| crystal | space group | theory | energy distance from the lowest conduction band to the next [eV] |
|---|---|---|---|
| Na2PbO3 | C2/m | ML-r²SCAN | 3.0 |
| gallium(III) telluride | C2/m, No. 12 | ML-r²SCAN+rVV10 | 0.2 |
| Li2ThTe3 | Fddd | ML-r²SCAN | 0.1 |
| ordered Cs0.5Na1.5AgBi | Pm, No. 6 | ML-r²SCAN+rVV10 | 0.4 |
| Rb2KYF6 | Fm-3m | ML-r²SCAN | 2.1 |
| Cs2Rb3Ce3Al3Te9Au2 | Cmcm, No. 63 | ML-r²SCAN+rVV10 | 0.0 |
| KAc(SeO4)2 | P21/c, No. 14 | ML-r²SCAN | 0.6 |
| Cs2CaBrCl3 | I4mm, No. 107 | ML-r²SCAN+rVV10 | 0.3 |
| Ca6BiGe2P | P21/c, No. 14 | ML-r²SCAN+rVV10 | 0.1 |
| Rb5Sn2AuSe8S4 | Pmm2 | ML-r²SCAN+rVV10 | 0.2 |
| YMgB5O10 | P21/c, No. 14 | ML-r²SCAN | 0.1 |
| CsRaWO4 | I-4, No. 82 | ML-r²SCAN+rVV10 | 0.4 |
| LiCuF5 | C2/c, No. 15 | ML-r²SCAN | 0.3 |
| Ba3Pb2ThO9 | P-3m1, No. 164 | ML-r²SCAN | 3.1 |
| CaB2H8 | Fddd, No. 70 | ML-r²SCAN | 0.3 |
| La3Gd3In2S12 | Ibam | ML-r²SCAN | 0.1 |
| SrCa2TeC3 | Cmcm, No. 63 | ML-r²SCAN+rVV10 | 0.2 |
| Cs2Zn2P5 | Im-3, No. 204 | ML-r²SCAN | 0.1 |
| NaHgAlF6 | P63mc, No. 186 | ML-r²SCAN | 0.7 |
| ZnZrTeO6 | I4/mmm | ML-r²SCAN | 1.0 |
| TlCuF6 | R-3m, No. 166 | ML-r²SCAN | 0.1 |
| AcPaS4 | P4/mmm, No. 123 | ML-r²SCAN+rVV10 | 0.2 |
| Zn2P6O17 | P21 | ML-r²SCAN | 0.9 |
| Rb2Ga2Ge3O10 | Fdd2, No. 43 | ML-r²SCAN | 1.7 |